At the ML-r2SCAN with HSE06 band edges level, a Ga atom occupying a Ge lattice site in orthorhombic Cu2CdGeS4 (space group Pmn21, No. 31) (remark: further charges may be stable) shows a transition level above valence band (0/-1) of 0.08 eV. According to ML-HSE06, a P atom occupying an O lattice site in orthorhombic inverse perovskite Sr3SiO (remark: further charges may be stable) has a transition level above valence band (0/-1) of 0.09 eV.